All results below come from a machine-learned surrogate that estimates what the named method would give; none is a calculation or measurement. Some random noise has been added.

The binding energy (energy released when two neutral defects form a neutral pair) that ML-HSE06 assigns to the Zr_Zn substitutional defect with an extra O atom between lattice sites as its nearest neighbour in ZnS (F-43m) is 4.7 eV.
When Bi(0001) in contact with anti-rutile-type Ti2N(101) across an interface containing 4.4e14 atoms/cm² of Cl (remark: this method has passed no lab check, and failed one on pairs that react) is treated with ML-r2SCAN+rVV10, the relaxed work of separation (cost per unit area of detaching the film, with the impurity on the more favourable face) is 0.32 J/m².
According to ML-HSE06, the neutral complex binding energy for the first-neighbour pair formed by a vacancy on the Zr sublattice and Mn at a site normally held by Hf in HfZrO4 (Pc) equals 1.54 eV.
The predicted work of separation (relaxed, with the impurity staying on whichever surface gives the lower energy) for LaScO3(100) (orthorhombic perovskite structure) covered first with N at 4.4 atoms per nm² and then with AgMg(110) (remark: not checked against measurements), using ML-r2SCAN, is 1.29 J/m².
